Rough figures, taken from calculations and perturbed at random

1. crystalline InGaZnO4, with Ga and Zn ordered in rows, vacancy of Zn next to a vacancy of Zn: approximate HSE06 (remark: v_Zn–v_Zn(-4) may not be converged; v_Zn–v_Zn can rearrange into a lower defect) binding energy of the pair in charge state -4 -1.62 eV
2. monoclinic ZrO2, Ca_Zr-Sc_Zr pair: approximate HSE06 (remark: the host may rearrange around Ca_Zr–Sc_Zr(0); the host may rearrange around Ca_Zr–Sc_Zr(-1)) ε(0/-1) − E_V 1.18 eV
3. ZnSe (F-43m), La migration by the interstitial mechanism, zinc-blende, charge +3: approximate HSE06 energy barrier for diffusion (excluding formation) (in all three dimensions) 0.75 eV
4. zinc-blende SiC, V_C defect next to B substituting for C: approximate HSE06 defect-pair binding energy for B_C(-1) + v_C(+2) → B_C–v_C(+1) 1.24 eV
5. ZnS (F-43m), Ti on the Zn site paired with a Zn vacancy, q = 0, zinc-blende: approximate HSE06 hopping barrier for long-range diffusion (in all three dimensions) 1.46 eV
6. monoclinic HfO2, nearest-neighbor pair of an O vacancy and a vacancy on the O site: approximate HSE06 binding energy when E_F lies at mid-gap -0.86 eV
7. sphalerite-type CdTe, Ag on Cd's site next to Na on Cd's site: approximate HSE06 neutral binding energy 0.83 eV
8. hexagonal La2O3, nearest-neighbor pair of a vacant O site and F at an O site: approximate HSE06 energy of the -2/-3 transition above the valence band top 5.24 eV